Estimated by a model fitted to DFT

formula & method & remark & result \\
\hline
FeRh(111) on top of Th(100) & ML-estimated r2SCAN+rVV10 & - & ideal work of separation (W$_{sep}$) 3.59 J/m2 \\
Pm-3m CoAl(100) on F-43m InP(100) & ML-estimated r2SCAN+rVV10 & this method failed a lab check: work of separation & ideal work of separation (W$_{sep}$) 4.24 J/m2 \\
F-43m ZrCoBi(100) on Pnnm RuAs2(101) & ML-estimated r2SCAN+rVV10 & - & ideal work of separation (W$_{sep}$) 2.8 J/m2 \\
PdP$_{2}$O$_{6}$(210) on top of BiI$_{3}$(01$\bar{1}$2) & ML-estimated r2SCAN+rVV10 & - & ideal work of separation (W$_{sep}$) 1.03 J/m2 \\
V(110) deposited on B-terminated aluminium diboride-type VB$_{2}$(0001) & ML-estimated r2SCAN+rVV10 & this method has passed no lab check, and failed one on pairs that react & separation work 6.68 J/m2 \\
MgAg(110) on top of ZrW$_{2}$(110) & ML-estimated r2SCAN+rVV10 & - & ideal work of separation (W$_{sep}$) 2.94 J/m2 \\
MgCu$_{2}$(110) on top of ZrTe$_{5}$(010) & ML-estimated r2SCAN+rVV10 & - & ideal work of separation (W$_{sep}$) 1.25 J/m2 \\
TaN(10$\bar{1}$1) (P$\bar{6}$2m) on top of Ta$_{5}$Si$_{3}$(101) & ML-estimated r2SCAN+rVV10 & - & ideal work of separation (W$_{sep}$) 3.68 J/m2 \\
FePt(100) on top of trigonal Si$_{3}$N$_{4}$(10$\bar{1}$0) & ML-estimated r2SCAN+rVV10 & this method failed a lab check: work of separation & ideal work of separation (W$_{sep}$) 2.66 J/m2 \\
Pm-3m LaAlO3(110) on Pnma NdGaO3(100) & ML-estimated r2SCAN+rVV10 & - & ideal work of separation (W$_{sep}$) 3.37 J/m2 \\
YZn(111) on top of Ba$_{3}$V$_{2}$O$_{8}$(0001) & ML-estimated r2SCAN+rVV10 & this method failed a lab check: work of separation & ideal work of separation (W$_{sep}$) 0.89 J/m2 \\
Ag(100) on top of NbB$_{2}$(10$\bar{1}$1) & ML-estimated r2SCAN+rVV10 & - & ideal work of separation (W$_{sep}$) 2.21 J/m2 \\